# Surrogate-model predictions

- amorphous Dy0.8Mg0.2O1.4 on a GaP substrate: ML-r2SCAN with hybrid band edges (remark: a learned potential made the glass; this method failed a lab check; 4f levels left out) electron barrier 1.13 eV